Sc2(CN2)3 in R-3c, neutral N vacancy, N-rich by ML-r2SCAN meta-GGA -> formation energy E_f 3.38 eV
rhombohedral ErHO2 in R-3m by ML-r2SCAN meta-GGA (remark: without LO-TO splitting) -> highest optical phonon frequency at Γ 2979 cm⁻¹
film of MgTe2O5(010) [Pbcn] on CdAs2O6(10-10) [P-31m], lattice match 3 by ML-r2SCAN+rVV10 with HSE06 band edges -> valence band offset Ev(film) − Ev(substrate) 2.71 eV
orthorhombic InLiSb4 in Pnma by ML-evGW0 -> estimated energy band gap 0.80 eV
CaO2(001) [I4/mmm]/SrAgP(10-12) [P6_3/mmc] by ML-r2SCAN+rVV10 (remark: this method failed a lab check) -> W_sep 1.52 J/m2
rock-salt aluminum nitride, Sm replacing Al by ML-DD-RSH-CAM (remark: further charges may be stable; 4f levels left out) -> (1+/0) thermodynamic transition level above the valence band edge 0.59 eV
Zr5Ge3/H-terminated diamond(100) stack by ML-r2SCAN with HSE06 band edges (remark: this method failed a lab check) -> n-type Schottky barrier height 4.71 eV
TiIr3 on GaP(001) by ML-r2SCAN meta-GGA -> areal energy density of the interface 0.57 J/m2
glassy ZrO2–WO3 (64 mol% ZrO2, 36 mol% WO3) by ML-r2SCAN meta-GGA (remark: a learned potential made the glass) -> static k value 17.3
single-layer BiOBr on a CoSi2(111) electrode by ML-r2SCAN+rVV10 -> unrelaxed interfacial cleavage energy 0.28 J/m2
Al3Sc(111) on a ThO2(111) (fluorite structure) substrate by ML-r2SCAN+rVV10 with HSE06 band edges -> n-type Schottky barrier height 1.91 eV
Pt(001) on BiOCl(001) (matlockite structure) by ML-r2SCAN+rVV10 with HSE06 band edges -> n-type Schottky barrier height 0.32 eV